crystal; symmetry; theory; estimated energy band gap [eV]
MgO₂V; R3̄m; ML-GW (G0W0 from r2SCAN); 3.0